Surrogate-model predictions

{"compound": "rutile SnO2", "system": "scandium atom occupying a tin site paired with an iron interstitial", "method": "ML-predicted HSE06", "binding energy (positive if they attract) (Sc_Sn(-1) + Fe_i(+3) → Sc_Sn–Fe_i(+2)) [eV]": 2.01}
{"compound": "bixbyite In2O3", "space_group": "Ia-3", "system": "Be atom occupying an In site next to a Na_In substitution", "method": "estimated HSE06", "remark": "shallow levels aren't counted", "transition level for 0/-1 relative to the VBM [eV]": 1.1}
{"compound": "alpha-Al2O3", "space_group": "R-3c", "system": "nearest-neighbor pair of an extra, interstitial copper atom and interstitial copper", "method": "surrogate HSE06", "binding energy (positive if they attract) (between neutral defects) [eV]": 2.69}
{"compound": "cubic ZnSe", "system": "carbon atom occupying a zinc site next to iron at a zinc site", "method": "ML-estimated HSE06", "binding energy (positive if they attract) (C_Zn(-2) + Fe_Zn(0) → C_Zn–Fe_Zn(-2)) [eV]": 0.33}
{"compound": "Si-I", "system": "arsenic in place of one silicon atom next to a cobalt atom at an interstitial site", "method": "estimated HSE06", "remark": "shallow levels aren't counted", "ε(+1/0) referenced to the valence band edge [eV]": 0.85}
{"compound": "crystalline InGaZnO4, with Ga and Zn ordered in rows", "system": "Ti-on-Ga substitution paired with substitutional Ta on the In site at nearest-neighbour distance", "method": "estimated HSE06", "binding energy when E_F lies at the conduction band's bottom [eV]": -0.4}
{"compound": "h-BN", "space_group": "P63/mmc", "system": "nearest-neighbour pair of N on the B sublattice and a single Si atom replacing B", "method": "ML-estimated HSE06", "remark": "shallow levels aren't counted", "0/-1 level relative to the VBM [eV]": 3.94}
{"compound": "monoclinic ZrO2", "space_group": "P21/c", "system": "Ni_Zr-Sc_Zr complex", "method": "estimated HSE06", "binding energy (positive if they attract) (Ni_Zr(+1) + Sc_Zr(-1) → Ni_Zr–Sc_Zr(0)) [eV]": 0.53}